crystal  functional  n-type Schottky barrier [eV]
Sb(0001)/LaScO3(001) (orthorhombic perovskite structure)  ML-r²SCAN+rVV10 with HSE06 band edges  3.31
Mg(0001)/Pb-terminated PbTiO3(100) (tetragonal perovskite structure)  ML-r²SCAN+rVV10 with HSE06 band edges  0.75
Ir(001) on BaWO4(001) (scheelite structure)  ML-r²SCAN+rVV10 with HSE06 band edges  2.52
Nb(110)/Y2SiO5(001) (X2 oxyorthosilicate structure)  ML-r²SCAN+rVV10 with HSE06 band edges  2.40
Ir(111)/WO3(001) (monoclinic tungsten trioxide structure)  ML-r²SCAN+rVV10 with HSE06 band edges  0.31
Al3Sc(111)/BiOCl(001) (matlockite structure)  ML-r²SCAN+rVV10 with HSE06 band edges  -0.10
Zn(0001)/ScPO4(100) (zircon structure)  ML-r²SCAN+rVV10 with HSE06 band edges  1.70
Mo(110)/NaTaO3(120) (orthorhombic perovskite structure)  ML-r²SCAN+rVV10 with HSE06 band edges  0.08
Ag(001) on ZnAl2O4(001) (spinel structure)  ML-r²SCAN+rVV10 with HSE06 band edges  2.33
Sn(100)/MgF2(110) (rutile structure)  ML-r²SCAN+rVV10 with HSE06 band edges  2.65
Os(0001)/TiO2-terminated BaTiO3(001) (cubic perovskite structure)  ML-r²SCAN+rVV10 with HSE06 band edges  0.19
Mo(110)/SnO2(101) (rutile structure)  ML-r²SCAN+rVV10 with HSE06 band edges  -0.31